Neural-network predictions (not simulated directly):

ML-r²SCAN+rVV10 predicts that Ga(010) deposited on Sn-terminated 211 MAX-structured Zr2SnC(0001) (remark: this method failed a lab check) has a work of separation of 1.86 J/m².